Crystal & Space group & System & Functional & Site-exchange energy for two neighboring atoms [eV] \\
\hline
Mg2Hf2Pt3 & R-3m & Mg and Pt on each other's sites, charge: 0 & ML-r²SCAN & 2.13 \\